VOF3 in I4, no. 79 was studied in ML-r2SCAN+rVV10, where its atomization energy per atom equals 5.02 eV/atom.
SrYZn10 in Pmmm was studied in ML-r2SCAN, where its atomization energy per atom equals 1.97 eV/atom.
CsIr3O6 in P63/m, no. 176 was studied in ML-r2SCAN, where its atomization energy per atom equals 4.91 eV/atom.
B6Al8(SAl4) in F-43m was studied in ML-r2SCAN, where its atomization energy per atom equals 4.55 eV/atom.
Within ML-r2SCAN, RbCo2CuGa2Ta2O12 in P42/n is found to have an atomization energy per atom of 5.57 eV/atom.
Hf4Zr2Ta3Ge5 in C2/m, no. 12 was studied in ML-r2SCAN, where its atomization energy per atom equals 6.45 eV/atom.
AuAlSnTe4 in I-4, no. 82 was studied in ML-r2SCAN+rVV10, where its atomization energy per atom equals 3.25 eV/atom.
Within ML-r2SCAN, Al9VZnCu7Ir6 in P63/mmc is found to have an atomization energy per atom of 5.04 eV/atom.
Sr2BN2Cl in Pnma, no. 62 was studied in ML-r2SCAN, where its atomization energy per atom equals 5.14 eV/atom.
Within ML-r2SCAN+rVV10, RbPu2Br6 in P-31m, no. 162 is found to have an atomization energy per atom of 3.80 eV/atom.
Y3Mg2TiZnPt2 in I4mm was studied in ML-r2SCAN, where its atomization energy per atom equals 4.36 eV/atom.
Within ML-r2SCAN, Sm2Ru5Ga9 in I4/mmm is found to have an atomization energy per atom of 4.67 eV/atom.
Within ML-r2SCAN, Pt3In4 in C2/m, no. 12 is found to have an atomization energy per atom of 4.36 eV/atom.
Within ML-r2SCAN, V2CrIn in I4/mmm is found to have an atomization energy per atom of 3.83 eV/atom.
Within ML-r2SCAN, SrScZrAs3 in P21/m is found to have an atomization energy per atom of 4.75 eV/atom.
Ca3La3AlTe7P4 in P63mc was studied in ML-r2SCAN+rVV10, where its atomization energy per atom equals 4.44 eV/atom.
Within ML-r2SCAN, MgNiCu2 in P4/mmm, no. 123 is found to have an atomization energy per atom of 3.62 eV/atom.
Within ML-r2SCAN, Ca2Mg16Ge in R3m, no. 160 is found to have an atomization energy per atom of 1.91 eV/atom.
Gd2ScZn2Ga4 in Cmmm, no. 65 was studied in ML-r2SCAN, where its atomization energy per atom equals 3.47 eV/atom.
SrCa(CN2)Br2 in Cm, no. 8 was studied in ML-r2SCAN, where its atomization energy per atom equals 4.94 eV/atom.
Ca3In2N4 in P21/c, no. 14 was studied in ML-r2SCAN, where its atomization energy per atom equals 4.03 eV/atom.
Sr6In3Ga6Sb12Ir2S in P-4m2, no. 115 was studied in ML-r2SCAN, where its atomization energy per atom equals 3.38 eV/atom.
Li4Sc3PuS8 in R-3m, no. 166 was studied in ML-r2SCAN+rVV10, where its atomization energy per atom equals 4.95 eV/atom.
Within ML-r2SCAN, Fe2NbIn2 in Cmcm, no. 63 is found to have an atomization energy per atom of 4.09 eV/atom.
Within ML-r2SCAN+rVV10, IrS2 in Pnnm, no. 58 is found to have an atomization energy per atom of 5.05 eV/atom.
BaYSiO3N in Pnma, no. 62 was studied in ML-r2SCAN, where its atomization energy per atom equals 6.35 eV/atom.
Bi3CuO6 in R-3, no. 148 was studied in ML-r2SCAN, where its atomization energy per atom equals 3.81 eV/atom.
ordered SrZn0.5Hg0.5Ga2S5 in P21, no. 4 was studied in ML-r2SCAN, where its atomization energy per atom equals 3.71 eV/atom.
Within ML-r2SCAN, Zr2TaCo20B6 in Fm-3m, no. 225 is found to have an atomization energy per atom of 5.46 eV/atom.
RbSe3 in C2/m was studied in ML-r2SCAN, where its atomization energy per atom equals 2.67 eV/atom.
Rb4Ce3BiTe8 in R-3m was studied in ML-r2SCAN+rVV10, where its atomization energy per atom equals 3.85 eV/atom.
GdOs2Mg2B in P4/mmm, no. 123 was studied in ML-r2SCAN, where its atomization energy per atom equals 5.26 eV/atom.